# Machine-learning estimates for real and hypothetical materials

La2MnSnSe5 in Cmc21
functional: ML-r2SCAN+rVV10
estimated electronic band gap: 0.66 eV

cesium scandium oxide Cs9ScO4 in No. 84
functional: ML-DFT (PBEsol)
estimated electronic band gap: 0.00 eV